# Predictions of a model fitted to DFT for materials that may not exist

ML-DFT-r2SCAN run on MnPd2Au5 in No. 55 finished: heat of formation = -0.22 eV/atom
ML-DFT-r2SCAN run on La2ZrCo2Ni10 in No. 74 finished: heat of formation = -0.20 eV/atom
ML-revTPSS run on Sc3Zr2N4 in P-3m1 finished: heat of formation = -1.82 eV/atom
ML-HSE06+D3 run on Hg3BeS4 in No. 121 finished: heat of formation = -0.44 eV/atom
ML-DFT-r2SCAN run on La8Rh3Au2 in Cmmm finished: heat of formation = -0.65 eV/atom
ML-DFT-r2SCAN run on Rh2LiZn3 in No. 8 finished: heat of formation = -0.41 eV/atom
ML-r2SCAN+rVV10 run on TlCd2Si3Ag7Ge3Te16 in No. 160 finished: heat of formation = -0.12 eV/atom
ML-r2SCAN+rVV10 run on Ca3SiVN5 in Pna21 finished: heat of formation = -1.43 eV/atom
ML-r2SCAN+rVV10 run on RbBa2AsO in No. 62 finished: heat of formation = -1.70 eV/atom
ML-DFT-HSE06 run on CsNaWF6 in P-31c finished: heat of formation = -2.83 eV/atom
ML-DFT-r2SCAN run on CaPrCo4P4 in No. 64 finished: heat of formation = -0.91 eV/atom
ML-DFT-r2SCAN run on ZrAl2Si in C2/m finished: heat of formation = -0.44 eV/atom